# ML estimates for possibly hypothetical materials

Within ML-HSE06, the point defect N_{In} in GaIn3N4 [Pm] (remark: further charges may be stable) is found to have a transition level above valence band (0/-1) of 1.49 eV.

Within ML-HSE06, MnNb2S4 [C2/m] is found to have an estimated band gap of 0.04 eV.